Estimates, from a fitted model

Columns: ML-estimated E_g [electronvolts]; ML-estimated heat conductivity [W/(m K)]; ML-estimated temperature of fusion [K]
EuPO3 is 2.71, 3.6, 1500
K2WSeO6 is 4.09, 1.2, 990
GaSbSe3 is 1.62, 1.0, 910
Ba0.59Sr0.41Si2 (Pnma) is 1.32, 1.8, 1500
Ag0.892Ga5.503Se7.545Te0.06 is 2.00, 1.7, 1200
RbBe2AuCl8 is 2.37, 1.2, 570
Cs0.15Rb0.85Ag2I3O9 is 3.34, 0.49, 690
CaF0.2H0.8Br is 5.35, 2.1, 1100